* PdNiMg2 (P4/mmm, tetragonal): ML-r2SCAN ρ·λ 11.1 ×10⁻¹⁶ Ω m²
* Ag2Pt3Pd4 (C2/m, monoclinic): ML-r2SCAN SOC-corrected cohesive energy 4.22 eV atom⁻¹
* I4/mmm In(110) on Pm-3m LiTl(100): ML-r2SCAN+rVV10 d_min (film–substrate) 2.95 angstrom
* Bi2PdFeZr2 (I-42d, tetragonal), at 300 K: ML-r2SCAN lattice thermal conductivity along the c axis 6.8 W m-1 K-1
* Bi2Ca4Te (I-42d, tetragonal): ML-r2SCAN shifted to the HSE06 gap+SOC birefringence in the long-wavelength limit 0.035
* TlZnCs (P2_1/c, monoclinic): ML-r2SCAN smallest intraband plasma frequency 0.83 eV
* Ag6InY (P-6, hexagonal): ML-r2SCAN CIELAB lightness 84.9
* Gd2TaO5 (Cm): ML-r2SCAN lowest energy among non-FM spin configurations, referenced to FM -7 meV per magnetic atom
* TaRuB (Pmma): ML-r2SCAN real relative permittivity (n² − k²) at 633 nm 16.4
* YLaTe3 (Cmcm, orthorhombic), Zr atom occupying a La lattice site, in the growth that favours it most: ML-r2SCAN+rVV10 with HSE06 band edges (remark: further charges may be stable) defect formation energy of the +1 charge state for EF at the valence band edge 0.66 eV
* Y3NS2 (I-42m, tetragonal): ML-r2SCAN cohesive energy 5.88 eV atom⁻¹
* Ba4Ge3O10 (C2/c): ML-HSE06 estimated minimum direct band gap with spin-orbit coupling 5.42 eV
* RuTaSrP2 (I-4m2, tetragonal): ML-r2SCAN lowest principal unscreened plasma frequency 1.30 eV
* IrIn3 (I4/mmm, tetragonal): ML-r2SCAN elastic tensor component C33 122 GPa
* Pt4Pd4Si (I4/mmm, tetragonal): ML-r2SCAN spectral reflectance R(λ) at 633 nm 69.2 %
* RhCaLiF6 (P312, trigonal): ML-r2SCAN energy of the next conduction band above the lowest one 0.02 eV
* FeSc2Se4 (C2/m, monoclinic): ML-r2SCAN+rVV10 net spin moment 0.000 Bohr magnetons per atom
* YVMo8W10 (P2): ML-r2SCAN optical absorption per unit volume of a small spherical particle in water between 400 and 700 nm 9.8 μm²/μm³
* In3RhSrTe (Pmma, orthorhombic): ML-r2SCAN interband part of Im ε(ω) at a photon energy of 2 eV 19.8
* Mg2CuC2O6 (P2_1/c, monoclinic): ML-r2SCAN specific heat at constant volume at 298 K 0.755 J/(g K)
* CdSrAs2S7 (I-4, tetragonal): ML-r2SCAN hydrostatic pressure coefficient of the energy gap -29 meV/GPa
* YGe (Pnma): ML-r2SCAN mass density 5.90 g/cm^3
* C17H18OS2 (Iba2, orthorhombic): ML-r2SCAN+rVV10 shifted to the HSE06 gap photon energy at which the direct absorption coefficient reaches 1 μm⁻¹ 4.11 eV
* Ga2Pt3 (Pnma, orthorhombic): ML-r2SCAN cohesive energy 5.20 eV atom⁻¹